Values estimated by a neural network for materials that may not exist (not simulated directly):

With ML-r2SCAN, we obtain for amorphous Fe–Ta–Mo–P (34 at.% Fe, 19 at.% Ta, 11 at.% Mo and 36 at.% P) (remark: a learned potential made the glass) a density of 9.2 g/cm³.